Surrogate-model predictions

Crystal	Functional	Remark	Ideal work of separation (W_sep) [J m-2]
MoGe₂(001) on monoclinic HfO₂(111̄)	estimated r2SCAN+rVV10	this method failed a lab check: work of separation	1.58
Fd-3m Ti2C(100) on I4/mmm NbGa3(001)	estimated r2SCAN+rVV10	-	3.07